Values estimated by a neural network for possibly hypothetical materials:

* As24 Mg15 N8 Sn16 V1 [P1, #1]: ML-r2SCAN shear modulus 30.6 GPa
* ordered Ge0.75Sn0.25H [P3m1, #156]: ML-r²SCAN+rVV10 shear modulus 15.5 GPa
* Bi1 Sn1 Te1 [Imm2, #44]: ML-r2SCAN shear modulus 18.2 GPa
* As5 Bi15 Hf4 La4 Zr12 [Cmm2, #35]: ML-r2SCAN shear modulus 50 GPa